Surrogate-model predictions

triclinic Bi4O7(010) covered by orthorhombic NiGe(101) by surrogate r²SCAN+rVV10 (remark: this method failed a lab check: work of separation) => interfacial work of separation 0.99 J m⁻²